Machine-learning estimates, not calculations

With ML-r2SCAN+rVV10, we obtain for the Th (110) (Fm$\bar{3}$m)/Nb (110) (Im$\bar{3}$m) interface a work of separation of 2.85 J/m2.

With ML-r2SCAN+rVV10, we obtain for the Au (100) (Fm$\bar{3}$m)/Li$_{2}$S (111) (Fm$\bar{3}$m) interface (remark: this method failed a lab check: work of separation) a work of separation of 0.73 J/m2.

With ML-r2SCAN+rVV10, we obtain for the RuAl (110) (Pm$\bar{3}$m)/Cu$_{3}$Al (100) (Pmmn) interface a work of separation of 3.8 J/m2.

Calculations on the MoN (10$\bar{1}$0) (P6$_{3}$mc)/Ge (110) (Fd$\bar{3}$m) interface with ML-r2SCAN+rVV10 (remark: this method failed a lab check: work of separation) yield a work of separation of 2.33 J/m2.

Calculations on the TiS$_{3}$ (001) (P2$_{1}$/m)/ZrSiO$_{4}$ (110) (I4$_{1}$/amd) interface with ML-r2SCAN+rVV10 yield a work of separation of 0.22 J/m2.

With ML-r2SCAN+rVV10, we obtain for the BeTe (110) (F$\bar{4}$3m)/InSe (0001) (R3m) interface a work of separation of 0.18 J/m2.

With ML-r2SCAN+rVV10, we obtain for the MoTe$_{2}$ (0001) (P6$_{3}$/mmc)/La$_{2}$O$_{3}$ (0001) (P$\bar{3}$m1) interface a work of separation of 0.32 J/m2.

With ML-r2SCAN+rVV10, we obtain for the ZrSiSe (001) (P4/nmm)/ZrO$_{2}$ (001) (P4$_{2}$/nmc) interface (remark: this method failed a lab check: work of separation) a work of separation of 1.23 J/m2.

Calculations on the YGa$_{2}$ (11$\bar{2}$0) (P6/mmm)/HoRh (111) (Pm$\bar{3}$m) interface with ML-r2SCAN+rVV10 yield a work of separation of 3 J/m2.

Calculations on the W$_{5}$Si$_{3}$ (110) (I4/mcm)/Dy (0001) (P6$_{3}$/mmc) interface with ML-r2SCAN+rVV10 yield a work of separation of 3.73 J/m2.

Calculations on P-3m1 Sb2Te(0001) on Cmcm HfGe2(001) with ML-r2SCAN+rVV10 yield a work of separation of 0.74 J/m2.

Calculations on the ZnSiAs$_{2}$ (110) (I$\bar{4}$2d)/CaSnO$_{3}$ (10$\bar{1}$4) (R$\bar{3}$) interface with ML-r2SCAN+rVV10 yield a work of separation of 1.51 J/m2.

With ML-r2SCAN+rVV10, we obtain for the LaRh$_{2}$ (110) (Fd$\bar{3}$m)/TaNi$_{2}$ (112) (I4/mmm) interface a work of separation of 4.35 J/m2.

Calculations on P6/mmm LaGa2(10-12) on F-43m CdSe(100) with ML-r2SCAN+rVV10 (remark: this method failed a lab check: work of separation) yield a work of separation of 1.74 J/m2.

With ML-r2SCAN+rVV10, we obtain for the SrMg (111) (Pm$\bar{3}$m)/Cs$_{2}$S (001) (Pnma) interface (remark: this method failed a lab check: work of separation) a work of separation of 0.54 J/m2.

With ML-r2SCAN+rVV10, we obtain for the MgNb$_{2}$O$_{6}$ (110) (Pbcn)/BaTe (100) (Fm$\bar{3}$m) interface a work of separation of 0.77 J/m2.

With ML-r2SCAN+rVV10, we obtain for the BaNb$_{4}$O$_{6}$ (001) (P4/mmm)/Na (100) (Im$\bar{3}$m) interface a work of separation of 1.36 J/m2.

With ML-r2SCAN+rVV10, we obtain for the Pt$_{2}$Si (100) (I4/mmm)/LaRu$_{2}$ (100) (Fd$\bar{3}$m) interface a work of separation of 3.18 J/m2.

Calculations on I4/mmm TiGa3(101) on Im-3m Li(100) with ML-r2SCAN+rVV10 yield a work of separation of 2.12 J/m2.

Calculations on the ZrTe$_{5}$ (010) (Cmcm)/VB$_{2}$ (10$\bar{1}$1) (P6/mmm) interface with ML-r2SCAN+rVV10 yield a work of separation of 0.7 J/m2.

Calculations on Sr(001) on ZnO(11−20) (wurtzite structure) with ML-r2SCAN+rVV10 (remark: this method failed a lab check: a work of adhesion's change between two substrates) yield a work of separation of 1.45 J/m2.

With ML-r2SCAN+rVV10, we obtain for the GaP (110) (F$\bar{4}$3m)/CoAsS (010) (Pca2$_{1}$) interface a work of separation of 0.82 J/m2.

With ML-r2SCAN+rVV10, we obtain for Pbcn V2C(111) on Fm-3m Pt(111) a work of separation of 5.12 J/m2.

With ML-r2SCAN+rVV10, we obtain for the Sr$_{2}$ZnN$_{2}$ (110) (I4/mmm)/MgSe (100) (Fm$\bar{3}$m) interface a work of separation of 0.68 J/m2.

With ML-r2SCAN+rVV10, we obtain for the PdTe (0001) (P6$_{3}$/mmc)/Na$_{2}$S (111) (Fm$\bar{3}$m) interface (remark: this method failed a lab check: work of separation) a work of separation of 0.67 J/m2.

Calculations on the Mo$_{5}$Ge$_{3}$ (100) (I4/mcm)/Zr (10$\bar{1}$0) (P6$_{3}$/mmc) interface with ML-r2SCAN+rVV10 yield a work of separation of 3.62 J/m2.

Calculations on the Ni$_{3}$Sn$_{4}$ (20$\bar{1}$) (C2/m)/PbTiO$_{3}$ (100) (P4mm) interface with ML-r2SCAN+rVV10 (remark: this method failed a lab check: work of separation) yield a work of separation of 0.92 J/m2.

With ML-r2SCAN+rVV10, we obtain for the Ru (10$\bar{1}$0) (P6$_{3}$/mmc)/Nb$_{3}$B$_{2}$ (111) (P4/mbm) interface a work of separation of 5.96 J/m2.

With ML-r2SCAN+rVV10, we obtain for the Pt$_{2}$Ge (10$\bar{1}$1) (P$\bar{6}$2m)/Ag (111) (Fm$\bar{3}$m) interface a work of separation of 2.34 J/m2.

Calculations on P63/mmc Nb4AlC3(0001) on P63/mmc K3Bi(10-10) with ML-r2SCAN+rVV10 (remark: this method failed a lab check: work of separation) yield a work of separation of 0.95 J/m2.

Calculations on I4/mmm In(110) on Fm-3m Pt(100) with ML-r2SCAN+rVV10 yield a work of separation of 3.85 J/m2.

With ML-r2SCAN+rVV10, we obtain for F-43m GaAs(100) on I-4 ZnIn2Se4(001) a work of separation of 1.93 J/m2.